At the ML-DFT (r2SCAN) level, PrGaOS2 in Pca2_1 (temp. 300 K) shows a median v_g (heat carriers) of 2.49 km s⁻¹.

According to ML-r²SCAN+rVV10 with HSE06 band edges, Cd-site In in CdMgS2 in Pmn2_1 (under the most favorable growth conditions for the defect) (remark: further charges may be stable) has a ΔE_f(q = -1) with the Fermi energy at the VBM of 4.12 eV.

According to ML-hybrid DFT (HSE06), a (11-20) slab of CoHfF6 in R-3m (from the bulk band edges) has a conduction band minimum below the vacuum level of 3.71 eV.

According to ML-HSE06 + spin-orbit coupling, the junction between In0.125Al0.8125Ga0.0625As0.875Sb0.125 and In0.875Al0.125As0.8125Sb0.1875 grown on In0.375Al0.625Sb(110) has an estimated E_g(In0.875Al0.125As0.8125Sb0.1875) of 0.168 eV.